# Predictions of a model fitted to DFT for materials that may not exist (not calculations)

- monoclinic BaYFe$_{2}$O$_{6}$ in P2$_{1}$/m, No. 11: ML-r²SCAN+U transverse acoustic velocity 3.60 km/s
- Lu3Sc12S4N2 in P42/mnm: ML-r²SCAN transverse acoustic velocity 3.36 km/s